Machine-learning estimates, not calculations

formula	method	remark	W_sep [J/m2]
Li(110) on TaC(110) (rock salt structure)	surrogate r2SCAN+rVV10	this method has passed no lab check, and failed one on pairs that react	2.88
SrNb4O6(001)/Co3O4(100) stack	surrogate r2SCAN+rVV10	this method failed a lab check: work of separation	3.55
Pm-3m LaZn(110) on P-6m2 MoP(10-10)	surrogate r2SCAN+rVV10	-	2.94
MgB2(10-11)/TaN(10-10) (P-6m2) stack	surrogate r2SCAN+rVV10	-	2.14
CsH(110)/CuInTe2(103) stack	surrogate r2SCAN+rVV10	-	0.74
CaCl2(010)/tetragonal BaTiO3(100) stack	surrogate r2SCAN+rVV10	-	1.05
Ni3Si(110)/TlBiS2(10-14) stack	surrogate r2SCAN+rVV10	this method failed a lab check: work of separation	2.29
Im-3m Ta(111) on I4/mcm Ni2B(110)	surrogate r2SCAN+rVV10	-	5
Ni(111) on Mo-ended Mo2B(001) (CuAl2 structure)	surrogate r2SCAN+rVV10	this method has passed no lab check, and failed one on pairs that react	4.94
Pm-3m CoAl(111) on Fm-3m Cs2TeBr6(111)	surrogate r2SCAN+rVV10	this method failed a lab check: work of separation	0.92
Cu(001)/β-NaFeO2-structured LiGaO2(010)	surrogate r2SCAN+rVV10	this method failed a lab check: a work of adhesion's change between two substrates	1.34
KI(100)/GeSe(001) stack	surrogate r2SCAN+rVV10	-	0.21
Pm-3m TiIr3(111) on Pnma YFeO3(110)	surrogate r2SCAN+rVV10	this method failed a lab check: work of separation	2.48
Mo2N(101)/Mo3Ge(100) stack	surrogate r2SCAN+rVV10	-	5.26
Pm-3m NiAl(110) on Pm-3m HfIr3(100)	surrogate r2SCAN+rVV10	-	4.93
SrHg(110)/HfTe2(0001) stack	surrogate r2SCAN+rVV10	-	0.95
Fm-3m Ca(110) on P6322 Ni3N(0001)	surrogate r2SCAN+rVV10	-	3.21
LaScO3(100)/perovskite CaSnO3(001) stack	surrogate r2SCAN+rVV10	-	2.9
Y(0001)/orthorhombic perovskite-structured LaScO3(001)	surrogate r2SCAN+rVV10	this method failed a lab check: a work of adhesion's change between two substrates	1.97
InBi(001)/ferroelectric orthorhombic ZrO2(110) stack	surrogate r2SCAN+rVV10	this method failed a lab check: work of separation	0.45
V8N(110)/PbS(110) stack	surrogate r2SCAN+rVV10	this method failed a lab check: work of separation	2.74
ZrRh3(111)/Sc2C(10-10) stack	surrogate r2SCAN+rVV10	-	3.01
RuAl(100)/Si(110) stack	surrogate r2SCAN+rVV10	this method failed a lab check: work of separation	6.19
Im-3m V(100) on P63/mmc Zr(10-10)	surrogate r2SCAN+rVV10	-	3.85